ML-r2SCAN with HSE06 band edges predicts that a TaSi2/H-terminated diamond (100) Schottky junction (remark: this method failed a lab check) has an Ec − EF at the interface of 4.91 eV.
ML-r2SCAN+rVV10 with HSE06 band edges gives a cubic Cu (111) contact on orthorhombic GdScO3 (100) (remark: this method failed a lab check; 4f levels left out) an Ec − EF at the interface of 2.73 eV.
ML-r2SCAN gives ordered Zn0.5Hg0.5Se in Pmn21 a lattice contribution to the thermal conductivity at 300 K (directional average, single isotope per element, r2SCAN + BTE) of 0.98 W/m-K.
ML-HSE06 gives C10H13CuBr3O6 in P-1 an estimated bandgap energy of 3.36 eV.
ML-PBEsol gives a Zr2SiC(10-12) slab in P63/mmc a surface energy σ of 2.18 J/m2.
ML-HSE06 predicts that amorphous As23Ga10Te67 (remark: a learned potential made the glass) has an estimated bandgap energy with band tails omitted of 1.29 eV.
ML-r2SCAN gives Cu2HgGeS4 in I-4 (at 300 K) an isotope-pure lattice thermal conductivity (LTC) of 1.44 W/m-K.
ML-r2SCAN+rVV10 gives Li6Si6Se2S3I3 in P-1 a hole effective mass of 0.98 m_0.